Surrogate-model predictions for possibly hypothetical materials (not simulated directly):

Q: What does ML-r²SCAN give for cubic Ra$_2$RhNbO$_6$ in #225 (300 K)?
A: The κ$_L$ (isotopically pure) is 9.0 W/m-K.

Task: estimate the ML-r²SCAN result for tetragonal MnGa$_2$Se$_4$ in #82 (300 K).
Answer: κ$_L$ (isotopically pure) 6.6 W/m-K

Task: estimate the ML-r²SCAN result for triclinic Cs$_2$Pb$_2$Pt$_2$O$_7$ in #2.
Answer: isotropic average of the lattice thermal conductivity tensor at 300 K without isotopic disorder (phonon Boltzmann equation, r2SCAN meta-GGA) 1.79 W/m-K

Task: estimate the ML-r²SCAN+rVV10 result for ErPCl2 in C2/m (temperature: 300).
Answer: isotropic average of the lattice thermal conductivity tensor at 300 K without isotopic disorder (phonon Boltzmann equation, r2SCAN meta-GGA) 3.23 W/m-K

Q: What does ML-r²SCAN give for tetragonal CsNp$_3$Cu$_4$Se$_8$ in #113 (300 K)?
A: The κ$_L$ (isotopically pure) is 1.03 W/m-K.

Q: What does ML-r²SCAN give for BaBi2O4 in Pnma (at 300 K)?
A: The κ$_L$ (isotopically pure) is 2.04 W/m-K.

Q: What does ML-r²SCAN give for Cd5TeSe4 in I-4?
A: The isotropic average of the lattice thermal conductivity tensor at 300 K without isotopic disorder (phonon Boltzmann equation, r2SCAN meta-GGA) is 4.4 W/m-K.

Task: estimate the ML-r²SCAN+rVV10 result for rhombohedral BaSeS$_3$ in #166 (300 K).
Answer: κ$_L$ (isotopically pure) 0.77 W/m-K

Task: estimate the ML-r²SCAN result for rhombohedral HgBeO$_2$ in #166 (300 K).
Answer: κ$_L$ (isotopically pure) 23.1 W/m-K

Q: What does ML-r²SCAN give for monoclinic LiAlB$_2$O$_5$ in #15?
A: The isotropic average of the lattice thermal conductivity tensor at 300 K without isotopic disorder (phonon Boltzmann equation, r2SCAN meta-GGA) is 2.54 W/m-K.

Task: estimate the ML-r²SCAN result for triclinic K$_2$CdSi in #2 (300 K).
Answer: κ$_L$ (isotopically pure) 0.76 W/m-K

Task: estimate the ML-r²SCAN result for trigonal Ba$_2$Cu$_3$O$_4$Br$_2$ in #162 (300 K).
Answer: κ$_L$ (isotopically pure) 2.20 W/m-K

Task: estimate the ML-r²SCAN result for tetragonal CsBaYSO$_6$ in #131.
Answer: isotropic average of the lattice thermal conductivity tensor at 300 K without isotopic disorder (phonon Boltzmann equation, r2SCAN meta-GGA) 5.3 W/m-K

Task: estimate the ML-r²SCAN result for orthorhombic Lu$_3$AlO$_6$ in #36.
Answer: isotropic average of the lattice thermal conductivity tensor at 300 K without isotopic disorder (phonon Boltzmann equation, r2SCAN meta-GGA) 5.3 W/m-K

Task: estimate the ML-r²SCAN result for trigonal Li$_4$MgZr$_3$N$_6$ in #143 (temperature: 300).
Answer: isotropic average of the lattice thermal conductivity tensor at 300 K without isotopic disorder (phonon Boltzmann equation, r2SCAN meta-GGA) 8.3 W/m-K

Task: estimate the ML-r²SCAN+rVV10 result for monoclinic Al$_6$ZnGa$_3$CuAs$_4$Se$_3$ in #14.
Answer: isotropic average of the lattice thermal conductivity tensor at 300 K without isotopic disorder (phonon Boltzmann equation, r2SCAN meta-GGA) 6.8 W/m-K

Q: What does ML-r²SCAN give for monoclinic Sr$_2$GdRuO$_6$ in #12 (300 K)?
A: The κ$_L$ (isotopically pure) is 2.71 W/m-K.

Task: estimate the ML-r²SCAN result for tetragonal CdAu$_2$S$_2$ in #141.
Answer: isotropic average of the lattice thermal conductivity tensor at 300 K without isotopic disorder (phonon Boltzmann equation, r2SCAN meta-GGA) 1.92 W/m-K

Task: estimate the ML-r²SCAN result for Sr2Ga2O5 in P21/c (at 300 K).
Answer: κ$_L$ (isotopically pure) 2.27 W/m-K

Task: estimate the ML-r²SCAN result for ErS2 in Pnma (at 300 K).
Answer: κ$_L$ (isotopically pure) 2.82 W/m-K

Q: What does ML-r²SCAN give for orthorhombic K$_3$FeO$_2$ in #20 (300 K)?
A: The κ$_L$ (isotopically pure) is 0.87 W/m-K.

Q: What does ML-r²SCAN give for triclinic HfZn$_4$InGa$_3$C$_3$N$_{12}$ in #2 (temperature: 300)?
A: The isotropic average of the lattice thermal conductivity tensor at 300 K without isotopic disorder (phonon Boltzmann equation, r2SCAN meta-GGA) is 6.1 W/m-K.

Task: estimate the ML-r²SCAN result for Y₃MnAlS₇ in P6₃, No. 173.
Answer: isotropic average of the lattice thermal conductivity tensor at 300 K without isotopic disorder (phonon Boltzmann equation, r2SCAN meta-GGA) 1.81 W/m-K

Q: What does ML-r²SCAN give for Ga6H22C21N22 in Immm (at 300 K)?
A: The κ$_L$ (isotopically pure) is 2.02 W/m-K.

Q: What does ML-r²SCAN give for Pt2HgInS4 in Pna21 (at 300 K)?
A: The κ$_L$ (isotopically pure) is 1.46 W/m-K.

Q: What does ML-r²SCAN give for tetragonal Y$_2$V$_2$Bi$_4$SO$_{13}$ in #81 (temperature: 300)?
A: The isotropic average of the lattice thermal conductivity tensor at 300 K without isotopic disorder (phonon Boltzmann equation, r2SCAN meta-GGA) is 1.21 W/m-K.

Task: estimate the ML-r²SCAN+U result for Sr2Ac3O8 in P-1 (at 300 K).
Answer: κ$_L$ (isotopically pure) 2.84 W/m-K

Q: What does ML-r²SCAN give for orthorhombic Na$_2$IrH$_5$ in #62 (300 K)?
A: The κ$_L$ (isotopically pure) is 2.80 W/m-K.

Task: estimate the ML-r²SCAN result for tetragonal Li$_3$InGaAgSe$_5$ in #82.
Answer: isotropic average of the lattice thermal conductivity tensor at 300 K without isotopic disorder (phonon Boltzmann equation, r2SCAN meta-GGA) 2.58 W/m-K

Task: estimate the ML-r²SCAN result for trigonal BaZrNb$_2$O$_8$ in #164.
Answer: isotropic average of the lattice thermal conductivity tensor at 300 K without isotopic disorder (phonon Boltzmann equation, r2SCAN meta-GGA) 1.54 W/m-K

Q: What does ML-r²SCAN+U give for Ca₂O₆OsW in P31m, trigonal (at a temperature of 300 K)?
A: The κ$_L$ (isotopically pure) is 6.1 W/m-K.

Task: estimate the ML-r²SCAN+rVV10 result for rhombohedral ScGe$_2$SbTe$_6$ in #146 (temperature: 300).
Answer: isotropic average of the lattice thermal conductivity tensor at 300 K without isotopic disorder (phonon Boltzmann equation, r2SCAN meta-GGA) 2.79 W/m-K